Surrogate-model predictions

Tb(0001) [P6_3/mmc] on PdCu3(100) [Pm-3m] | ML-predicted r2SCAN+rVV10 | ideal work of separation: 3.5 J m-2
LuMg(100) [Pm-3m] on SrWO4(001) [I4_1/a] | ML-predicted r2SCAN+rVV10 (remark: this method failed a lab check: work of separation) | ideal work of separation: 3.1 J m-2
TaN(100) [Fm-3m] on ZnRh2O4(100) [Fd-3m] | ML-predicted r2SCAN+rVV10 (remark: this method failed a lab check: work of separation) | ideal work of separation: 3.2 J m-2
TiSi-ended Ti5Si3(0001)/Co(0001) interface | ML-predicted r2SCAN+rVV10 (remark: this method has passed no lab check, and failed one on pairs that react) | ideal work of separation: 4.1 J m-2
ErMg(100) [Pm-3m] on CsF(100) [Fm-3m] | ML-predicted r2SCAN+rVV10 (remark: this method failed a lab check: work of separation) | ideal work of separation: 0.6 J m-2
ScAl3(100) [Pm-3m] on Ca4Al6O13(100) [I-43m] | ML-predicted r2SCAN+rVV10 (remark: this method failed a lab check: work of separation) | ideal work of separation: 1.1 J m-2
ThNi2(10-11) [P6/mmm] on LuIr2(100) [Fd-3m] | ML-predicted r2SCAN+rVV10 | ideal work of separation: 3.6 J m-2
CaAg(010) [Cmcm] on Sn(100) [I4_1/amd] | ML-predicted r2SCAN+rVV10 | ideal work of separation: 1.4 J m-2
HoHg(111) [Pm-3m] on NiSb(0001) [P6_3/mmc] | ML-predicted r2SCAN+rVV10 | ideal work of separation: 3.1 J m-2
PtCoO2(0001) [R-3m] on WS2(0001) [P6_3/mmc] | ML-predicted r2SCAN+rVV10 (remark: this method failed a lab check: work of separation) | ideal work of separation: 2.2 J m-2
ErMg(100) [Pm-3m] on La(0001) [P6_3/mmc] | ML-predicted r2SCAN+rVV10 | ideal work of separation: 1.9 J m-2
Hf-ended HfB2(0001)/Ir(001) interface | ML-predicted r2SCAN+rVV10 (remark: this method has passed no lab check, and failed one on pairs that react) | ideal work of separation: 7.1 J m-2
Mo5Ge3(100) [I4/mcm] on ZrSiS(001) [P4/nmm] | ML-predicted r2SCAN+rVV10 | ideal work of separation: 1.3 J m-2
BaNb7O9(001) [P4/mmm] on LiBr(100) [Fm-3m] | ML-predicted r2SCAN+rVV10 (remark: this method failed a lab check: work of separation) | ideal work of separation: 0.6 J m-2
Pm-3m ZrIr3(111) on Pnma NiGe(011) | ML-predicted r2SCAN+rVV10 | ideal work of separation: 3.3 J m-2
SrHg(110) [Pm-3m] on Pt(110) [Fm-3m] | ML-predicted r2SCAN+rVV10 | ideal work of separation: 3.6 J m-2
P6/mmm NbAu2(10-10) on P21/c Pb2O3(10-2) | ML-predicted r2SCAN+rVV10 (remark: this method failed a lab check: work of separation) | ideal work of separation: 3.7 J m-2
AlB2(0001) [P6/mmm] on RhTe(10-10) [P6_3/mmc] | ML-predicted r2SCAN+rVV10 | ideal work of separation: 2.2 J m-2
TaP(001) [I4_1md] on AgGaSe2(110) [I-42d] | ML-predicted r2SCAN+rVV10 (remark: this method failed a lab check: work of separation) | ideal work of separation: 2.6 J m-2
NaTmS2(10-14) [R-3m] on ThOS(001) [P4/nmm] | ML-predicted r2SCAN+rVV10 | ideal work of separation: 1 J m-2
P4/mbm YB4(110) on P4/nmm PrOI(001) | ML-predicted r2SCAN+rVV10 (remark: this method failed a lab check: work of separation) | ideal work of separation: 0.5 J m-2
Nb5Si3(110) [I4/mcm] on W2C(010) [Pbcn] | ML-predicted r2SCAN+rVV10 | ideal work of separation: 5.8 J m-2
I41md TaP(001) on P63/mmc La(0001) | ML-predicted r2SCAN+rVV10 | ideal work of separation: 3.5 J m-2
FeCo(110) [Pm-3m] on TmMg(100) [Pm-3m] | ML-predicted r2SCAN+rVV10 | ideal work of separation: 3.2 J m-2
Ta4AlC3(0001) [P6_3/mmc] on RuSb2(010) [Pnnm] | ML-predicted r2SCAN+rVV10 (remark: this method failed a lab check: work of separation) | ideal work of separation: 2.8 J m-2
Pnnm Pd2B(101) on Pnnm FeP2(001) | ML-predicted r2SCAN+rVV10 (remark: this method failed a lab check: work of separation) | ideal work of separation: 3 J m-2
NbO(100) [Pm-3m] on ZnCr2O4(100) [Fd-3m] | ML-predicted r2SCAN+rVV10 (remark: this method failed a lab check: work of separation) | ideal work of separation: 3.4 J m-2
CaTi2O4(021) [Cmcm] on Nb3B4(001) [Immm] | ML-predicted r2SCAN+rVV10 | ideal work of separation: 3.2 J m-2
YSi(001) [Cmcm] on NbIr(101) [P4/mmm] | ML-predicted r2SCAN+rVV10 | ideal work of separation: 2.8 J m-2
Ta(111) [Im-3m] on Cr3C(010) [Pnma] | ML-predicted r2SCAN+rVV10 | ideal work of separation: 5.8 J m-2
Cmcm LaRh(010) on Pnnm Bi2O2S(021) | ML-predicted r2SCAN+rVV10 (remark: this method failed a lab check: work of separation) | ideal work of separation: 1.6 J m-2
ZrRh3(100) [Pm-3m] on Sr3Ti2O7(001) [I4/mmm] | ML-predicted r2SCAN+rVV10 (remark: this method failed a lab check: work of separation) | ideal work of separation: 2.2 J m-2